Neural-network predictions for possibly hypothetical materials.

When amorphous Zr55Hf34Si7Al4 oxynitride with 34% N is calculated with ML-r²SCAN+rVV10 (remark: a learned potential made the glass), the mass density (ρ) is 6.9 g/cc. When amorphous Co64B31Si5 oxide is calculated with ML-r²SCAN+rVV10 (remark: a learned potential made the glass), the mass density (ρ) is 4.2 g/cc. When non-crystalline Zr0.64Ba0.36O1.64 is calculated with ML-r²SCAN+rVV10 (remark: a learned potential made the glass), the mass density (ρ) is 5.3 g/cc. We ran ML-r²SCAN+rVV10 on non-crystalline S0.71Co0.18Ge0.11 (remark: a learned potential made the glass) and found that its mass density (ρ) is 2.9 g/cc. When amorphous Mg29Se71 is calculated with ML-r²SCAN+rVV10 (remark: a learned potential made the glass), the mass density (ρ) is 4.0 g/cc. We ran ML-r²SCAN+rVV10 on amorphous Hf69Se24Ti7 oxide (remark: a learned potential made the glass) and found that its mass density (ρ) is 7.7 g/cc. When a-Mo0.61B0.24Ti0.15 is calculated with ML-r2SCAN (remark: a learned potential made the glass), the mass density (ρ) is 8.3 g/cc. We ran ML-r²SCAN+rVV10 on non-crystalline silver-arsenic (10 at.% Ag and 90 at.% As) (remark: a learned potential made the glass) and found that its mass density (ρ) is 5.4 g/cc. We ran ML-r2SCAN on a-Cu0.67Fe0.19Cr0.11P0.03 (remark: a learned potential made the glass) and found that its mass density (ρ) is 8.2 g/cc. We ran ML-r²SCAN+rVV10 on amorphous Ni80Y20 oxide (remark: a learned potential made the glass) and found that its mass density (ρ) is 5.6 g/cc. We ran ML-r²SCAN+rVV10 on amorphous Si72Ta20Hf8 oxide (remark: a learned potential made the glass) and found that its mass density (ρ) is 3.8 g/cc. We ran ML-r²SCAN+rVV10 on amorphous Ge8S49As43 (remark: a learned potential made the glass) and found that its mass density (ρ) is 3.3 g/cc. We ran ML-r2SCAN on amorphous Co74Sr15B11 (remark: a learned potential made the glass) and found that its mass density (ρ) is 6.6 g/cc. When amorphous Ge13Se37S50 is calculated with ML-r²SCAN+rVV10 (remark: a learned potential made the glass), the mass density (ρ) is 3.1 g/cc. We ran ML-r2SCAN on a-Co0.8Si0.12Zr0.08 (remark: a learned potential made the glass) and found that its mass density (ρ) is 8.1 g/cc. When non-crystalline Te0.49In0.2Sn0.17Ga0.14O1.83 is calculated with ML-r²SCAN+rVV10 (remark: a learned potential made the glass), the mass density (ρ) is 5.8 g/cc.